Machine-learning estimates, not calculations

Compound, Space group, Case, Functional, Remark, Result
monoclinic HZO (HfZrO4), "Pc, monoclinic", "K_i-Ti_Hf associate, compositionally ordered alloy", estimated HSE06, shallow levels aren't counted, (0/+1) level relative to the valence band maximum 3.44 eV
monoclinic gallium(III) oxide, -, Cr_i-Cl_i associate, ML-HSE06, shallow levels aren't counted, (+2/+3) level relative to the valence band maximum 2.03 eV
hafnon (hafnium orthosilicate), -, Mg_Si-B_Si associate, estimated HSE06, shallow levels aren't counted, (0/+1) level relative to the valence band maximum 0.62 eV
cubic Y2O3, Ia-3, Cu on Y's site next to Zr on Y's site, estimated HSE06, shallow levels aren't counted, (−1/0) level relative to the valence band maximum 2.33 eV
monoclinic zirconium dioxide, -, Se_O-Cu_Zr associate, surrogate HSE06, shallow levels aren't counted, (−1/+1) level relative to the valence band maximum 1.95 eV
monoclinic HfO2, P21/c, B on Hf's site next to interstitial N, estimated HSE06, shallow levels aren't counted, (+1/+2) level relative to the valence band maximum 1.67 eV
bixbyite indium(III) oxide, "Ia-3, cubic", Ni_i-H_i associate, ML-predicted HSE06, shallow levels aren't counted, (+2/+3) level relative to the valence band maximum 1.73 eV
4H-silicon carbide, -, F_i-B_C associate, ML-estimated HSE06, shallow levels aren't counted, (0/+1) level relative to the valence band maximum 0.87 eV
BN, F-43m, Be on B's site next to F on N's site, surrogate HSE06, shallow levels aren't counted, (0/+1) level relative to the valence band maximum 4.29 eV
CaF2, Fm-3m, Y on Ca's site next to interstitial C, ML-HSE06, shallow levels aren't counted, (−2/−1) level relative to the valence band maximum 9.15 eV
wurtzite GaN, P63mc, Li on Ga's site next to Zr on Ga's site, ML-predicted HSE06, shallow levels aren't counted, (−1/0) level relative to the valence band maximum 0.72 eV
w-aluminum nitride, -, Zn_Al-Y_Al associate, ML-HSE06, shallow levels aren't counted, (−1/0) level relative to the valence band maximum 1.02 eV
diamond cubic Si, Fd-3m, "As on Si's site next to interstitial vanadium (V, which isn't a vacancy)", surrogate HSE06, shallow levels aren't counted, (0/+1) level relative to the valence band maximum 0.82 eV
sapphire (aluminum oxide), -, Ta_Al-N_O associate, estimated HSE06, shallow levels aren't counted, (−3/−2) level relative to the valence band maximum 7.89 eV
zinc-blende gallium(III) arsenide, -, H_i-Co_i associate, ML-estimated HSE06, shallow levels aren't counted, (0/+2) level relative to the valence band maximum 0.4 eV
2H-tungsten diselenide, -, Re_W-Ga_W associate, surrogate HSE06, shallow levels aren't counted, (−2/−1) level relative to the valence band maximum 0.72 eV